crystal	symmetry	system	method	remark	result
ordered CdTe0.5S0.5	Pna2_1	-	ML-r2SCAN and r2SCAN+rVV10	-	static ε_r 10
La3Al3InSnSb4	I-4m2	-	ML-HSE06	-	predicted energy gap 0.0 eV
Pa2Cs2SbN3Cl16	P-1	-	ML-r2SCAN+rVV10	-	formation enthalpy -1.7 eV atom⁻¹
CoFe6Y2Si2Ge6	R-3	(10-11) surface	ML-RPBE	-	E_ad of H using RPBE -0.4 eV
ordered FeTe1.5Se2.5	P2_1	temperature: 300	ML-r2SCAN+rVV10	-	Tr(κ_L)/3 of the isotopically pure material at 300 K (BTE, r2SCAN functional) 1.1 W/m-K
ScSbO4	I4_1/amd	W_Sb center	ML-DD-RSH-CAM	further charges may be stable	E(+/0) - E_VBM 4.8 eV
a-FeNiZr (atomic ratio Fe:Ni:Zr = 70:21:9)	-	-	ML-r²SCAN	a learned potential made the glass; the modulus is about 15% above a fully relaxed glass's	Young's modulus E 134 GPa
WRh8RuTi10	P2/m	-	ML-r²SCAN	-	bulk modulus 208 GPa